compound	space group	case	method	E$_{vac}$ − E$_{VBM}$ [eV]
Al$_{2}$Ge$_{2}$O$_{7}$	P4$_{3}$2$_{1}$2	(100) surface plane, from the bulk band edges	ML-DFT (r2SCAN)	9.11